Formula & Space group & System & Functional & Remark & Result \\
\hline
Ba2F12Ga2LiNa & P-31c, no. 163 & - & ML-r2SCAN & - & electron band mass 0.58 m_0 \\
BiNa2O4 & C2/m, no. 12 & - & ML-r2SCAN & - & shear modulus 26.6 GPa \\
Ag(001) on Mo-ended SrMoO3(001) (cubic perovskite structure) & - & - & ML-r2SCAN+rVV10 & this method failed a lab check & interfacial work of separation 1.26 J/m2 \\
RuAl2(111)/Al4C3(0001) interface & - & - & ML-r2SCAN+rVV10 with HSE06 band edges & - & VBO (RuAl2 − Al4C3) 1.79 eV \\
GaSb(110) covered by TaSn2 & - & - & ML-r2SCAN & - & energy per unit interface area 0.83 J/m2 \\
N2NaV & I-42d, no. 122 & (301) face & ML-r2SCAN & - & IP 3.91 eV \\
O9TeTm2W & R3m, no. 160 & - & ML-r2SCAN & - & ε_s 14.1 \\
Bi(0001) coating on PbF2(110) & - & - & ML-r2SCAN+rVV10 with HSE06 band edges & - & n-type Schottky barrier height 2.53 eV \\
Mn6Sn6Tm & P6/mmm, no. 191 & - & ML-r2SCAN & - & B_0 66 GPa \\
Hf35Ni3P2Ru21Zn7 & P63/mcm, no. 193 & - & ML-r2SCAN & - & shear modulus 73 GPa \\
Y2BiO2(103)/TlSbTe2(10-11) & - & - & ML-r2SCAN+rVV10 & this method failed a lab check & interfacial work of separation 0.67 J/m2 \\
GaP & F-43m, no. 216 & C_P, in the growth that favours it most & ML-r2SCAN with HSE06 band edges & further charges may be stable & formation energy with the Fermi level at midgap 1.18 eV \\
Al4As2Sb5Si4 & I-4, no. 82 & (Al_Si + Si_Al) defect complex, charge: 0 & ML-r2SCAN+rVV10 & - & close anti-site pair energy 0.19 eV \\
AlN(10-10) covered by RuGa & - & - & ML-r2SCAN with HSE06 band edges & this method failed a lab check & n-type Schottky barrier height 2.88 eV \\
CsBaI3 & Cmcm & - & ML-r2SCAN+rVV10 & without LO-TO splitting & highest optical phonon frequency at Γ 120 cm⁻¹ \\
BAs(110) covered by HfMo2 & - & - & ML-r2SCAN with HSE06 band edges & this method failed a lab check & n-type Schottky barrier height 1.26 eV \\